Estimates from a network trained on simulations:

Crystal, Symmetry, Case, Theory, Remark, Result
tetragonal Rh₃Ru₂In₂La₃C₂, P4mm, -, ML-DFT-r2SCAN, -, predicted band gap 0.00 eV
ScIn3 on In2AsP(001), -, -, ML-r2SCAN with HSE06 band edges, this method failed a lab check, n-type Schottky barrier height -0.36 eV
cubic Os-Pd-Sn compound Os₂PdSn, Fm-3m, (110) slab, an ML model of the study of adsorption in HSE06 (starting from r2SCAN+rVV10's structures), -, HSE06 adsorption energy of H -0.77 eV
In₀.₆₂₅Al₀.₃₇₅P/AlAs₀.₅P₀.₅ heterojunction grown on GaAs(110), -, -, ML-HSE06 with spin–orbit coupling, this method failed a lab check, barrier height for holes going from In₀.₆₂₅Al₀.₃₇₅P to AlAs₀.₅P₀.₅ 0.14 eV
hexagonal Mg-Pd-Ti-In compound MgPdTiIn, P-6m2, -, ML-DFT-r2SCAN, -, plasma frequency ωp 2.73 eV
monoclinic La-Ta-Al compound La₂Ta₃Al₄, P2₁/c, -, ML-DFT-r2SCAN, -, formation energy from the elements -0.24 eV/atom
monoclinic silver copper gallium oxide (AgCuGa₂O₄), C2/c, -, ML-r2SCAN+rVV10, -, formation energy from the elements -1.51 eV/atom
PtZn on GaAs(110), -, -, ML-DFT-r2SCAN, -, interfacial energy 0.89 J/m^2
CsCl-type BeCu, -, -, "ML-r2SCAN+rVV10, from the Fermi surface", -, ⟨ħω_p⟩ 9.59 eV
orthorhombic Rb-Sr-Zn compound RbSrZn₃, Cmcm, (010) slab, ML-DFT-r2SCAN, -, γ_surf 0.18 J/m^2
"Sn–Ga–In–O glass (21.7 at.% Sn, 7.5 at.% Ga, 6.4 at.% In and 64.3 at.% O)", -, -, ML-r2SCAN with HSE06's shift, a learned potential made the glass; this method failed a lab check, predicted optical band gap Eg from the Tauc plot 2.29 eV
KZn13, Fm-3c, -, ML-DFT-r2SCAN, -, plasma frequency ωp 3.52 eV
monoclinic CaSi₄B₂Rh₁₂, Cm, -, ML-DFT-r2SCAN, -, modulus of rigidity (G) 76 GPa
amorphous Ge13Sb18Se69, -, -, an ML model of a learned potential, -, specific mass 4.59 g cm⁻³
hexagonal gold yttrium boride (Au₆Y₅B₂), P-62m, "boron–gold anti-site defect pair, charge: 0", ML-DFT-r2SCAN, -, formation energy of a close antisite pair 1.87 eV
orthorhombic Mn-Rh-Ir-Pt compound MnRhIrPt, Pmmm, -, ML-DFT-r2SCAN, -, predicted band gap 0.00 eV
hexagonal niobium iron antimonide (Nb₆FeSb₂), P-62m, "iron–antimony anti-site defect pair, charge: 0", ML-DFT-r2SCAN, -, formation energy of a close antisite pair 1.20 eV
AgCrN4, P4/n, -, ML-r2SCAN+U, -, modulus of rigidity (G) 16.2 GPa
"GaP(110) deposited on InAs(110), coincidence cell 2", -, -, ML-r2SCAN+rVV10, this method failed a lab check, work of separation (WoS) 0.77 J/m^2
In₀.₁₈₇₅Al₀.₈₁₂₅As/Si₀.₆₂₅Ge₀.₃₇₅ heterojunction grown on GaAs(110), -, -, ML-HSE06 with spin–orbit coupling, this method failed a lab check, barrier height for holes going from In₀.₁₈₇₅Al₀.₈₁₂₅As to Si₀.₆₂₅Ge₀.₃₇₅ -0.53 eV
hexagonal Fe, P6/mmm, dilute-limit Sb incorporation, ML-DFT-r2SCAN, -, enthalpy of dissolution of the solute from its elemental form 0.74 eV
In(101) in contact with LiGaO₂(100) (β-NaFeO2 structure), -, -, ML-r2SCAN+rVV10 with HSE06 band edges, -, n-type Schottky barrier height 1.55 eV
RuAl(111) deposited on monoclinic HfZrO₄(001) [ferroelectric hafnia (100)], -, -, ML-r2SCAN+rVV10, this method failed a lab check, work of separation (WoS) 2.00 J/m^2
GeS glass (atomic ratio Ge:S = 9:91), -, -, an ML model of a learned potential, -, specific mass 2.10 g cm⁻³